Predictions of a model fitted to DFT for known or invented materials (not first-principles results)

Calculations on SiRh3B(2 2 1) [#221] with ML-r2SCAN+rVV10 yield a surface energy of 2.00 J/m².
With ML-r2SCAN+rVV10, we obtain for Zn5SiAg2Te7Se [P-1] (at 300 K) an isotopically pure lattice thermal conductivity of 1.46 W/(m K).
With ML-DD-RSH-CAM, we obtain for a Be substitutional on Al (BeAl) in K3Al2Sb3 [#229] (remark: further charges may be stable) a transition level above valence band (0/-1) of 0.25 eV.
Calculations on crystalline TiC on amorphous SiO2 with ML-r²SCAN (remark: a learned potential made the glass; this method failed a lab check) yield an effective work function of 4.65 eV.